Task: estimate the ML-r2SCAN+rVV10 result for RbCl (110) (Fm-3m) covered by SmSI (0001) (R-3m) (remark: this method failed a lab check).
Answer: work of separation 0.16 J/m^2